Rough figures, taken from calculations and perturbed at random

Q: What does approximate HSE06 give for a complex of Hf on the Al site and Hf on the Al site (Hf_Al–Hf_Al) in theta-Al2O3?
A: The E_b (positive = bound) for (Hf_Al–Hf_Al)^•• formed from Hf_Al^• + Hf_Al^• is -0.13 eV.

Task: estimate the approximate HSE06 result for a complex of substitutional C and substitutional P (C_Si–P_Si) in Si.
Answer: E_b (positive = bound) for (C_Si–P_Si)^× formed from C_Si^× + P_Si^• + e⁻ -0.35 eV

Q: What does approximate HSE06 give for a complex of N on the O site and Ti on the Hf site (N_O–Ti_Hf) in monoclinic ordered Hf0.5Zr0.5O2 (space group Pc) (modeled as an ordered alloy)?
A: The E_b (positive = bound) for (N_O–Ti_Hf)^• formed from N_O^• + Ti_Hf^× is 0.94 eV.

Q: What does approximate HSE06 give for a complex of a S vacancy defect and interstitial H (v_S–H_i) in zinc-blende ZnS (space group F-43m)?
A: The E_b (positive = bound) for p-type limit, E_F = E_v is -0.72 eV.